Estimates, from a fitted model

Columns: ML-estimated static dielectric constant ε(0); ML-estimated isotropic shear modulus [GPa]; ML-estimated Young's modulus [GPa]
Rh2(SO4)3 is 6.9, 42.3, 104
LaBi2BrO4 is 25.7, 33.4, 85
LuInO3 is 11.9, 68, 182
Na3ZnIn4N3O4 is 13.7, 46.9, 119
Mg2SmNbO6 is 19.4, 80, 204